These calculated values have been blurred a little, so none is exact.

The value we adopt for the approximate r²SCAN+rVV10 with HSE06 band edges Schottky barrier Φp of a FeAl₆(100) contact to SiC(110) (F-43m) (remark: this method failed a lab check: a barrier's change between two metals on one substrate) is 2.33 eV.
Approximate PBE0 | silicon-site magnesium in β-Si₃N₄ | (−1/−2) defect level above the top of the valence band | about 1.91 eV
For reference, the approximate r²SCAN+rVV10 with HSE06 band edges valence band offset ΔEv (positive if lower in MoS₂) for a MoS₂/ZrSe₂ van der Waals heterostructure (remark: this method failed a lab check: barrier for holes) is about 0.4 eV.
What does approximate r²SCAN+rVV10 give for the separation work of R-3 Mo3Te4(10-11) on C2/c Ta2O5(111) (remark: this method failed a lab check: work of separation)? about 0.54 J m⁻².
The (0/−1) defect level above the top of the valence band obtained with approximate r2SCAN meta-GGA for the aluminum vacancy next to aluminum-site zirconium in wurtzite AlN is 1.53 eV.
Estimated dopant energy on the As lattice site in the second GaAs atomic layer from the interface, relative to the primary interface site for interfacial As-site Se in the In₀.₂₅Ga₀.₇₅As/GaAs(001) heterostructure (1.56×10¹⁴ per cm²) (approximate HSE06 hybrid DFT): 0.07 eV.
According to approximate r2SCAN meta-GGA, the energy of the highest-lying transition state in which the impurity atom moves for diffusion of carbon-site oxygen via carbon vacancies in rock salt TiC equals 3.43 eV.
Modelling amorphous Al₀.₉La₀.₁O₁.₅ on a GaN substrate (remark: a learned potential made the glass) with approximate r²SCAN with hybrid band edges, one finds that the hole injection barrier is 0.60 eV.
